{"formula": "BiMnO₄", "sg": "C2, monoclinic", "xc": "ML-DFT-HSE06", "estimated bandgap energy [eV]": 1.8}
{"formula": "molybdenum disilicide (110)–monolayer MoSi₂N₄ interface", "xc": "ML-r2SCAN+rVV10 with HSE06 band edges", "remark": "this method failed a lab check", "barrier height Φ_Bn [eV]": 0.2}